ML estimates for possibly hypothetical materials (not calculations):

[ML-r²SCAN] bromine in iridium at 450 K: free energy of segregation to grain boundaries = -1.85 eV
[ML-r²SCAN] monoclinic Ta2Sc3RbTe2O16 (space group P2/c): bulk modulus = 104 GPa
[ML-r²SCAN] Y2C on AlAs(001): interface energy = -1.05 J/m²
[ML-r²SCAN+rVV10] amorphous As47Te28Se25 (remark: a learned potential made the glass): Young's modulus = 17.9 GPa
[ML-r²SCAN+D4] triclinic Au7Sn14Cu8Ga5S36 (space group P1): bulk modulus = 46.7 GPa
[ML-r²SCAN] tetragonal Ca3CsSiAs (space group P-42_1m): bulk modulus = 24.3 GPa
[ML-r²SCAN] rhombohedral CaPtB2O6 (space group R-3): hole mass = 2.69 m_e
[ML-r²SCAN with HSE06 band edges] MgAg on 3C-SiC(001) (remark: this method failed a lab check): electron barrier = 0.48 eV